Estimates for ideal, clean interfaces

F-43m AlAs(110) on P4/nmm LaOF(101) by ML-r²SCAN+rVV10 => ideal work of separation 0.8 J/m^2
Co2Al9(001)/MgSe(100) stack by ML-r²SCAN+rVV10 (remark: this method failed a lab check: work of separation) => ideal work of separation 0.81 J/m^2
hexagonal La(0001)/YGa2(0001) stack by ML-r²SCAN+rVV10 => ideal work of separation 2.74 J/m^2
Ce(111) on ZrSi(210) (FeB structure) by ML-r²SCAN+rVV10 (remark: this method has passed no lab check, and failed one on pairs that react) => ideal work of separation 2.66 J/m^2